* Ba₂₁Eu₂O₂₄ (P2/m, monoclinic): ML-r2SCAN estimated band gap 0.51 eV
* glassy Si–Sb–S (10 at.% Si, 50 at.% Sb and 40 at.% S): ML-r²SCAN+rVV10 (remark: a learned potential made the glass) tensile modulus 22.4 GPa
* CrPt₁₁Ge₂₄ (P2/m, monoclinic), chromium vacancy migration, path: the easiest: ML-r²SCAN on a learned potential's paths migration barrier 2.65 eV
* BaSr₃ (Pmmm, orthorhombic): ML-r2SCAN ωp 1.93 eV
* amorphous SiO2/HfO2 with an oxide layer of 75% W and 25% Cs: ML-r2SCAN (remark: a learned potential made the glass; this method failed a lab check; the HfO2 is largely crystalline) ΔVth -0.861 V
* crystalline PtZn–Al₂O₃ interface, interfacial oxygen 4.5 nm⁻²: ML-r2SCAN (remark: a learned potential made the glass) work of adhesion Wad for rigid separation 2.67 J/m2
* SrFrPoF (P4/nmm): ML-r2SCAN effective mass of a hole (m*h) 1.06 m₀
* Sr₂MgSnO₅ (Cmc2₁, orthorhombic): ML-r²SCAN+rVV10 compression modulus 98 GPa